Estimated by a model fitted to DFT

Ca-terminated CaTiO3(010)–Mo(110) interface by surrogate r2SCAN+rVV10 (remark: this method failed a lab check: a work of adhesion's change between two substrates) => work of separation (WoS) 1.36 J m⁻²
KCl(001)–In(101) interface by surrogate r2SCAN+rVV10 (remark: this method failed a lab check: a work of adhesion's change between two substrates) => work of separation (WoS) 0.24 J m⁻²